Formula, Symmetry, System, Method, Remark, Result
HfNiTa2, P21/m, -, ML-r²SCAN, -, intraband plasma frequency 3.59 eV
In2YCa, P4/mmm, -, ML-r²SCAN, -, G-modulus 27.4 GPa
cubic Nb3Pt (111) on a rock-salt MgO (100) substrate, -, -, ML-r2SCAN+rVV10 with HSE06 band edges, this method failed a lab check, n-type Schottky barrier 2.50 eV
Cu3MgTe4, I-42m, (001) surface, ML-r2SCAN+rVV10, -, work function Φ 5.58 eV
TaSeS, R3m, -, ML-r2SCAN+rVV10, -, estimated bandgap 0.00 eV
ordered Mg0.5Zn2.5CuAg, Ima2, -, ML-r²SCAN, -, E_f -0.04 eV per atom
tetragonal SrHCl (001) on top of orthorhombic PbZrO3 (001), -, -, ML-r2SCAN+rVV10 with HSE06 band edges, -, VBO (SrHCl relative to PbZrO3) -0.79 eV
Fe4AlN3, Imm2, -, ML-r²SCAN, -, G-modulus 72 GPa